A fitted model's guesses (not first-principles results).

Hf2Cr2C3 [Cmcm, No. 63] by ML-DFT (r2SCAN) => predicted VBM–CBM gap 0.0 eV